Cu2Al2TeS3 (C2), C on S's site; ML-r2SCAN with HSE06 band edges (remark: further charges may be stable); transition level above valence band (0/-1): 0.6 eV
triclinic GeZrO4 (No. 2), Zr vacancy; ML-r2SCAN with HSE06 band edges (remark: further charges may be stable); transition level above valence band (0/-1): 1.8 eV